According to ML-HSE06, on the structure from r2SCAN, AgN4O14Re2 (P-1, No. 2) has an electronic contribution to the relative permittivity at the HSE06 level of 3.01. According to ML-HSE06 with spin-orbit coupling where it matters, averaged at 300 K, over all directions, Al2Te2O7 (C2/c) (carriers: holes) has an average hole effective mass (HSE06) of 2.31 m₀. According to ML-r2SCAN with HSE06 band edges, a substitutional vanadium impurity at the Cd site in cadmium(II) carbonate (CdCO3) (R-3c, No. 167) (remark: further charges may be stable) has a trap level Et − Ev (0/+) of 3.02 eV. At the ML-DFT-r2SCAN level, BCd2FO3 (P-1, No. 2) shows an electron band mass of 0.40 m₀. At the ML-DFT-r2SCAN level, AgCsP2Se6 (Fdd2, No. 43) shows an electron band mass of 1.46 m₀. According to ML-DFT-HSE06, Ba3CrO6 (Cmc21, No. 36) has an ion-clamped dielectric constant of 3.59. At the ML model of the study of a defect (r2SCAN, against HSE06's band edges, with one trapped carrier's self-interaction removed) level, a substitutional Cr impurity at the Nb site in Cu15Nb4S20Ta (P-4, No. 81) (remark: further charges may be stable) shows an E_f(defect) at EF = (EV + EC)/2 for the most favorable chemical potentials of 0.48 eV. At the ML-DFT-r2SCAN level, ZrN on GaP(110) shows an interface energy per unit area of 1.56 J m⁻². At the ML-DFT-r2SCAN level, Ta3Pb in contact with zirconia (remark: a learned potential made the glass) shows a W_sep (unrelaxed) of 1.05 J m⁻². According to ML-DFT-r2SCAN, AgSr2 (I4/mcm, No. 140) has a plasma energy of 3.39 eV. According to ML-r2SCAN+rVV10, averaged at 300 K, Hg(OH)F (P63mc) has a direction-averaged hole mass of 2.29 m₀. At the ML-r2SCAN+rVV10 with HSE06 band edges level, a Sr2Sn(100)/hexagonal gallium nitride (0001)A stack shows a valence band lineup (film measured from the substrate) of 2.01 eV.